Estimated by a model fitted to DFT

Formula; Space group; Case; Method; Result
polar orthorhombic HfO2; Pca21; vanadium in an interstitial position complexed with scandium at the hafnium position; ML-HSE; binding energy (positive if they attract) (Sc_Hf(-1) + vanadium_i(+1) → Sc_Hf–vanadium_i(0)) 0.48 eV
sapphire (Al2O3); -; Cd_Al-Li_Al complex; ML-HSE06; energy gain upon Cd_Al(-1) + Li_Al(0) → Cd_Al–Li_Al(-1) 0.55 eV